Estimates for ideal, clean interfaces

With ML-r2SCAN+rVV10, we obtain for an orthorhombic SrZrO3(010)/RbGeI3(100) stack an interface separation energy of 0.7 J m-2. With ML-r2SCAN+rVV10, we obtain for a SnO2(100)/AgScO2(01-12) stack an interface separation energy of 1.29 J m-2. With ML-r2SCAN+rVV10, we obtain for R-3m NaYS2(0001) on Pnma SrIn2O4(100) an interface separation energy of 1.28 J m-2. With ML-r2SCAN+rVV10, we obtain for an Al(100)/NdOCl(001) stack (remark: this method failed a lab check: work of separation) an interface separation energy of 0.29 J m-2. With ML-r2SCAN+rVV10, we obtain for I4/mmm SrGa4(103) on P4/nmm SrHBr(001) (remark: this method failed a lab check: work of separation) an interface separation energy of 0.3 J m-2. With ML-r2SCAN+rVV10, we obtain for Fd-3m La2Hf2O7(110) on F-43m TiNiSn(110) an interface separation energy of 1.19 J m-2. With ML-r2SCAN+rVV10, we obtain for I4/mcm SrS2(100) on Pmn21 Cu2ZnSiS4(010) an interface separation energy of 0.99 J m-2. With ML-r2SCAN+rVV10, we obtain for a Sb2Te(0001)/CuAlS2(110) stack (remark: this method failed a lab check: work of separation) an interface separation energy of 0.36 J m-2. With ML-r2SCAN+rVV10, we obtain for R-3m Y2C(0001) on P63/mmc AuSn(0001) an interface separation energy of 2.93 J m-2. With ML-r2SCAN+rVV10, we obtain for a ZrTe3(001)/ZrMo2O8(001) stack (remark: this method failed a lab check: work of separation) an interface separation energy of 0.36 J m-2. Calculations on Co(0001) on Ta-ended Ta2B(001) (CuAl2 structure) with ML-r2SCAN+rVV10 (remark: this method has passed no lab check, and failed one on pairs that react) yield a work of interfacial separation per unit area of 5.13 J m-2. With ML-r2SCAN+rVV10, we obtain for a Mo5Si3(100)/ZrTe(10-11) stack an interface separation energy of 3.09 J m-2. With ML-r2SCAN+rVV10, we obtain for an InSb(111)A/SrMg2Bi2(0001) stack an interface separation energy of 0.87 J m-2. Calculations on C2/m Nb6C5(110) on Pm-3m MgPd(100) with ML-r2SCAN+rVV10 yield an interface separation energy of 3.1 J m-2. Calculations on In(101) on BiOCl(001) (matlockite structure) with ML-r2SCAN+rVV10 (remark: this method failed a lab check: a work of adhesion's change between two substrates) yield a work of interfacial separation per unit area of 0.35 J m-2. Calculations on a LiPb(11-20)/BaTe2(112) stack with ML-r2SCAN+rVV10 (remark: this method failed a lab check: work of separation) yield an interface separation energy of 0.61 J m-2. With ML-r2SCAN+rVV10, we obtain for a Pd(110)/LaRh2(110) stack an interface separation energy of 4.26 J m-2. Calculations on P63/mmc TaS2(0001) on P63/mmc MoSe2(0001) with ML-r2SCAN+rVV10 (remark: this method failed a lab check: work of separation) yield an interface separation energy of 0.4 J m-2. With ML-r2SCAN+rVV10, we obtain for Fm-3m AgCl(100) on I-42d MgGeP2(001) an interface separation energy of 0.97 J m-2. Calculations on a TaN(11-20) [P-6m2]/GaAs(110) stack with ML-r2SCAN+rVV10 (remark: this method failed a lab check: work of separation) yield an interface separation energy of 1.73 J m-2. With ML-r2SCAN+rVV10, we obtain for a CuAu3(110)/HoRh(100) stack an interface separation energy of 3.48 J m-2. With ML-r2SCAN+rVV10, we obtain for a SiGe(110)/NaHoS2(10-14) stack an interface separation energy of 0.75 J m-2. With ML-r2SCAN+rVV10, we obtain for a Hf5Te4(110)/TaO2(101) stack an interface separation energy of 1.24 J m-2. Calculations on a V2C(110)/Au(110) stack with ML-r2SCAN+rVV10 yield an interface separation energy of 4.76 J m-2.